Surrogate-model predictions

- θ-Al2O3 (C2/m), one Ca atom in place of a host Al atom directly beside Ti on the Al sublattice: ML-estimated HSE06 (remark: shallow levels aren't counted) location of ε(-1/-2) above the valence band edge 6.26 eV